Estimated by a model fitted to DFT

According to estimated r²SCAN+rVV10, Fm-3m ScB12(100) on Fm-3m MgS(100) (remark: this method failed a lab check: work of separation) has a work of separation of 1.1 J m⁻².